Surrogate-model predictions

crystal  symmetry  case  method  remark  result
monoclinic HfO2  P21/c  Si on O's site next to interstitial Li  ML-estimated HSE06  shallow levels aren't counted  (7+/5+) level relative to the valence band maximum 1.77 eV
alpha-Al2O3  R-3c  Li on Al's site next to Sr on Al's site  ML-estimated HSE06  -  binding energy Eb (Li_Al[+] + Sr_Al[+] ⇌ (Li_Al-Sr_Al)[2+], positive = bound) 1.63 eV
4H-SiC  -  vacancy–As defect pair (Vac_Si–As_C)  estimated HSE06  -  binding energy Eb (As_C[+] + Vac_Si[4-] ⇌ (As_C-Vac_Si)[3-], positive = bound) 4.03 eV
alpha-quartz SiO2  P3_221, No. 154  Zn–O defect pair (Zn_Si–O_Si)  surrogate HSE06  shallow levels aren't counted  (-/2-) level relative to the valence band maximum 3.95 eV
monoclinic Ga2O3  -  Cd–Ca defect pair (Cd_Ga–Ca_Ga)  estimated HSE06  shallow levels aren't counted  (-/2-) level relative to the valence band maximum 1.52 eV
hexagonal GaN  -  H–Sb defect pair (H_i–Sb_Ga)  ML-HSE06  -  binding energy Eb (Sb_Ga[2+] + H_i[-] ⇌ (Sb_Ga-H_i)[+], positive = bound) 1.56 eV
wurtzite AlN  P63mc  As on N's site next to I on N's site  ML-estimated HSE06  -  binding energy Eb (As_N[+] + I_N[2+] ⇌ (As_N-I_N)[3+], positive = bound) -0.5 eV
ZrO2  P42/nmc  As migration by the vacancy mechanism, tetragonal, on O's site, paired with a vacancy of O, charge +1  surrogate HSE06  -  migration barrier 2 eV